{"formula": "Sr₁₄Al₃Ge₃C₄", "sg": "Cm", "xc": "ML-r²SCAN", "elastic stiffness constant C13 [GPa]": 18}
{"formula": "IrPt₆Au₂", "sg": "F4̄3m", "xc": "ML-r2SCAN+rVV10", "interband ε2 at 1.5 eV": 33.4}
{"formula": "K4TiSe4", "sg": "I-42m", "xc": "ML-r2SCAN+rVV10 shifted to the HSE06 gap", "optical birefringence (λ → ∞)": 0.0093}
{"formula": "HfTi₂In", "sg": "P4/mmm", "xc": "ML-r²SCAN", "real part ε1 of the complex permittivity for 633 nm light": -2.0}